Output of a DFT surrogate for possibly hypothetical materials

Compound & Method & Remark & Effective work function [eV] \\
\hline
HfSiO$_4$ with a W$_3$Au metal gate, with 7 interfacial O atoms per nm² & ML-r2SCAN & a learned potential made the glass; this method failed a lab check & 5.21 \\
Sn3Ru on amorphous ZrO2 with 2 O/nm² between them & ML-r2SCAN & a learned potential made the glass; this method failed a lab check & 4.46 \\
ZrO$_2$ with a crystalline Mo$_3$TiN$_4$ metal gate & ML-r2SCAN & a learned potential made the glass; this method failed a lab check & 3.80 \\
ZrO$_2$ with a Cu$_3$Cd metal gate & ML-r2SCAN & a learned potential made the glass; this method failed a lab check & 3.96 \\
ZrO$_2$ with a crystalline Ni$_3$Ru metal gate, with 7 interfacial O atoms per nm² & ML-r2SCAN & a learned potential made the glass; this method failed a lab check & 5.51 \\
HfSiO$_4$ with a Co$_3$Ni metal gate & ML-r2SCAN & a learned potential made the glass; this method failed a lab check & 4.49 \\
Al$_2$O$_3$ with an AlAg metal gate & ML-r2SCAN & a learned potential made the glass; this method failed a lab check & 3.77 \\
Al$_2$O$_3$ with a crystalline PdN metal gate, with 4.5 interfacial O atoms per nm² & ML-r2SCAN & a learned potential made the glass; this method failed a lab check & 5.54 \\
HfSiO$_4$ with a Ni$_3$Pt metal gate & ML-r2SCAN & a learned potential made the glass; this method failed a lab check & 4.76 \\
ZrO$_2$ with a crystalline NbTa metal gate & ML-r2SCAN & a learned potential made the glass; this method failed a lab check & 3.63 \\
ZrO$_2$ with a CdCo metal gate, with 4.5 interfacial O atoms per nm² & ML-r2SCAN & a learned potential made the glass; this method failed a lab check & 4.57 \\
HfO$_2$ with a crystalline Ta$_3$W metal gate & ML-r2SCAN & a learned potential made the glass; this method failed a lab check & 3.79 \\
Ti3Hf on amorphous Al2O3 & ML-r2SCAN & a learned potential made the glass; this method failed a lab check & 3.68 \\
Al$_2$O$_3$ with a Ni$_3$Re metal gate & ML-r2SCAN & a learned potential made the glass; this method failed a lab check & 4.38 \\
Al$_2$O$_3$ with a crystalline BaWN$_2$ metal gate & ML-r2SCAN & a learned potential made the glass; this method failed a lab check & 3.48 \\
ZrO$_2$ with a Rh$_3$Sn metal gate & ML-r2SCAN & a learned potential made the glass; this method failed a lab check & 4.55 \\
HfO$_2$ with a TlV metal gate & ML-r2SCAN & a learned potential made the glass; this method failed a lab check & 3.92 \\
Al$_2$O$_3$ with a crystalline TaSbN$_2$ metal gate & ML-r2SCAN & a learned potential made the glass; this method failed a lab check & 4.48 \\
crystalline MoNbN2 on amorphous HfSiO4 & ML-r2SCAN & a learned potential made the glass; this method failed a lab check & 4.03 \\
HfSiO$_4$ with a crystalline IrNb metal gate & ML-r2SCAN & a learned potential made the glass; this method failed a lab check & 4.48 \\
Al$_2$O$_3$ with a crystalline AlV metal gate & ML-r2SCAN & a learned potential made the glass; this method failed a lab check & 3.78 \\
Al$_2$O$_3$ with a largely disordered Zr metal gate & ML-r2SCAN & a learned potential made the glass; this method failed a lab check & 3.62 \\
Al$_2$O$_3$ with a Tc$_3$Mn metal gate, with 7 interfacial O atoms per nm² & ML-r2SCAN & a learned potential made the glass; this method failed a lab check & 5.25 \\
ZrO$_2$ with a crystalline Tl$_3$Cu metal gate & ML-r2SCAN & a learned potential made the glass; this method failed a lab check & 3.91 \\
HfO$_2$ with a crystalline Mo$_3$Si metal gate & ML-r2SCAN & a learned potential made the glass; this method failed a lab check & 3.98 \\
ZrO$_2$ with a crystalline Ni$_3$Al metal gate & ML-r2SCAN & a learned potential made the glass; this method failed a lab check & 4.25 \\
SiO$_2$ with a Mn$_3$Al metal gate & ML-r2SCAN & a learned potential made the glass; this method failed a lab check & 4.09 \\
HfO$_2$ with an Ir$_3$Zr metal gate & ML-r2SCAN & a learned potential made the glass; this method failed a lab check & 4.28 \\
Mg3Si on amorphous HfSiO4 & ML-r2SCAN & a learned potential made the glass; this method failed a lab check & 3.61 \\
HfO$_2$ with a largely disordered CuRe metal gate, with 7 interfacial O atoms per nm² & ML-r2SCAN & a learned potential made the glass; this method failed a lab check & 5.22 \\
Mo3Ba on amorphous HfO2 & ML-r2SCAN & a learned potential made the glass; this method failed a lab check & 3.28 \\
HfO$_2$ with a largely disordered AgPb metal gate & ML-r2SCAN & a learned potential made the glass; this method failed a lab check & 4.08 \\